Sr2Sc2Ge2O in I4/mmm
functional: ML-DFT (r2SCAN)
solar absorptance at zero transmittance: 61 %

SrLaTe2 in Amm2
functional: ML-DFT (r2SCAN)
solar absorptance at zero transmittance: 73 %

Y<sub>6</sub>Ta<sub>4</sub>Ni<sub>3</sub>B<sub>3</sub>Se<sub>12</sub> in Amm2
functional: ML-DFT (r2SCAN)
solar absorptance at zero transmittance: 62 %

ReP2 in I4/mcm
functional: ML-DFT (r2SCAN)
solar absorptance at zero transmittance: 54 %